Estimates for ideal, clean interfaces

With surrogate r2SCAN+rVV10, we obtain for a Ti (0001) coating on ζ-Fe2N-structured W2C (111) (remark: this method has passed no lab check, and failed one on pairs that react) a work of interfacial separation per unit area of 5.14 J/m2.

Calculations on tetragonal TiAl (101) on top of L12 CuAu3 (111) with surrogate r2SCAN+rVV10 yield an interface separation energy of 3.53 J/m2.

Calculations on β-Mn-type Mo3Al2C (110) on top of orthorhombic ZrGeTe4 (010) with surrogate r2SCAN+rVV10 (remark: this method failed a lab check: work of separation) yield an interface separation energy of 1.24 J/m2.

With surrogate r2SCAN+rVV10, we obtain for cubic YP (100) on top of orthorhombic Sb2S3 (100) (remark: this method failed a lab check: work of separation) an interface separation energy of 0.45 J/m2.